# Properties predicted by machine learning for known or invented materials

Calculations on Cu6MnTaS8 (P21/m) with ML-DFT-r2SCAN yield a heat of formation of -0.58 eV/atom.
Calculations on Sb3V2Ga6 (Pnma) with ML-DFT-r2SCAN yield a modulus of rigidity of 49 GPa.
Calculations on MgPdCuZn (F-43m) with ML-DFT-r2SCAN yield a heat of formation of -0.37 eV/atom.
With ML-DFT-r2SCAN, we obtain for crystalline Ti3SbN4 on amorphous HfO2 with 7 O/nm² between them (remark: a learned potential made the glass) a rigid work of separation of 4.14 J m⁻².
With ML-r²SCAN+rVV10 with HSE06 band edges, we obtain for F replacing Te in ordered CdTe0.25S0.75 (R3m) (in the growth that favours it most) (remark: further charges may be stable) a defect formation energy with E_F halfway between the VBM and CBM of 0.44 eV.
With ML-DFT-HSE06, we obtain for lithium erbium fluoride (LiEr2F6) (P4_2/mnm) an ε_inf of 2.69.
Calculations on O replacing P in silver phosphide (AgP15) (P-1) with ML-r²SCAN+rVV10 with HSE06 band edges (remark: further charges may be stable) yield a charge-state transition level (0/−) referenced to the VBM of 1.08 eV.
With ML-DFT-r2SCAN, we obtain for thallium in hexagonal close-packed cobalt at 500 K a ΔG_seg (bulk → GB) of -0.83 eV.